Estimates, from a fitted model

Under ambient conditions, In3Al9Tb2 has an ML-estimated thermal conductivity of 0.17 W/(cm K).
Bear in mind that AgCs3S2 has an ML-estimated room-temperature thermal conductivity of 0.0069 W/(cm K).
InSCl has an ML-estimated thermal conductivity of 2.13 W/m·K at room temperature.
Exercise 4. Use the fact that the ML-estimated thermal conductivity of Al0.8In0.2As is 0.111 W/(cm K).